Ta (110) in contact with corundum-structured In₂O₃ (112̄0) was studied in ML-r2SCAN+rVV10 (remark: this method failed a lab check), where its work of adhesion (at most twice the metal's surface energy) equals 3.91 J/m².

Rh (001) in contact with W₂C (111) was studied in ML-r2SCAN+rVV10 (remark: this method failed a lab check), where its work of adhesion (at most twice the metal's surface energy) equals 4.73 J/m².

Ca (111) in contact with corundum-structured Al₂O₃ (011̄2) was studied in ML-r2SCAN+rVV10 (remark: this method failed a lab check), where its work of adhesion (at most twice the metal's surface energy) equals 1.13 J/m².

Within ML-r2SCAN+rVV10, In (101) in contact with KCl (001) (remark: this method failed a lab check) is found to have a work of adhesion (at most twice the metal's surface energy) of 0.253 J/m².

Ta (110) in contact with YPO₄ (100) was studied in ML-r2SCAN+rVV10 (remark: this method failed a lab check), where its work of adhesion (at most twice the metal's surface energy) equals 1.17 J/m².

Within ML-r2SCAN+rVV10, Pt (111) in contact with TiC (110) (remark: this method failed a lab check) is found to have a work of adhesion (at most twice the metal's surface energy) of 4.28 J/m².

Within ML-r2SCAN+rVV10, Cu₃Au (111) in contact with Li₃PO₄ (110) (remark: this method failed a lab check) is found to have a work of adhesion (at most twice the metal's surface energy) of 0.50 J/m².

CuAu (101) in contact with BeO (112̄0) was studied in ML-r2SCAN+rVV10 (remark: this method failed a lab check), where its work of adhesion (at most twice the metal's surface energy) equals 0.61 J/m².

K (110) in contact with KBr (001) was studied in ML-r2SCAN+rVV10 (remark: this method failed a lab check), where its work of adhesion (at most twice the metal's surface energy) equals 0.189 J/m².

Within ML-r2SCAN+rVV10, Ru(0001) on VB(101) (CrB structure) (remark: this method failed a lab check) is found to have a work of adhesion (at most twice the metal's surface energy) of 5.0 J/m².

TiN(001) on SrVO3(110) (cubic perovskite structure) was studied in ML-r2SCAN+rVV10 (remark: this method failed a lab check), where its work of adhesion (at most twice the metal's surface energy) equals 1.28 J/m².

Within ML-r2SCAN+rVV10, Sn (100) in contact with Sn-terminated Zr₂SnC (0001) (remark: this method failed a lab check) is found to have a work of adhesion (at most twice the metal's surface energy) of 1.21 J/m².

Ta (110) in contact with PdCoO₂ (011̄1) was studied in ML-r2SCAN+rVV10 (remark: this method failed a lab check), where its work of adhesion (at most twice the metal's surface energy) equals 4.31 J/m².

Within ML-r2SCAN+rVV10, Sn (100) in contact with Pt₂Si (101) (remark: this method failed a lab check) is found to have a work of adhesion (at most twice the metal's surface energy) of 1.20 J/m².

RuAl(110) on Mo-ended MoC(0001) (tungsten carbide structure) was studied in ML-r2SCAN+rVV10 (remark: this method failed a lab check), where its work of adhesion (at most twice the metal's surface energy) equals 5.0 J/m².

Within ML-r2SCAN+rVV10, V (110) in contact with rutile-structured SiO₂ (110) (remark: this method failed a lab check) is found to have a work of adhesion (at most twice the metal's surface energy) of 2.09 J/m².

Within ML-r2SCAN+rVV10, Os(0001) on Ti-ended Ti2AlC(0001) (211 MAX structure) (remark: this method failed a lab check) is found to have a work of adhesion (at most twice the metal's surface energy) of 6.0 J/m².

Cu (001) in contact with rutile-structured TiO₂ (101) was studied in ML-r2SCAN+rVV10 (remark: this method failed a lab check), where its work of adhesion (at most twice the metal's surface energy) equals 1.20 J/m².

Ni (111) in contact with NiSi₂ (110) was studied in ML-r2SCAN+rVV10 (remark: this method failed a lab check), where its work of adhesion (at most twice the metal's surface energy) equals 3.99 J/m².

Within ML-r2SCAN+rVV10, Tl (0001) in contact with VC (001) (remark: this method failed a lab check) is found to have a work of adhesion (at most twice the metal's surface energy) of 0.97 J/m².

Within ML-r2SCAN+rVV10, Fe (110) in contact with baddeleyite-structured ZrO₂ (1̄11) (remark: this method failed a lab check) is found to have a work of adhesion (at most twice the metal's surface energy) of 1.68 J/m².

Ce (001) in contact with Ta₂Si (112) was studied in ML-r2SCAN+rVV10 (remark: this method failed a lab check), where its work of adhesion (at most twice the metal's surface energy) equals 2.93 J/m².

Within ML-r2SCAN+rVV10, Ni (001) in contact with Sr₂TiO₄ (001) (remark: this method failed a lab check) is found to have a work of adhesion (at most twice the metal's surface energy) of 1.33 J/m².

Within ML-r2SCAN+rVV10, Ru (0001) in contact with Sr₂TiO₄ (001) (remark: this method failed a lab check) is found to have a work of adhesion (at most twice the metal's surface energy) of 1.08 J/m².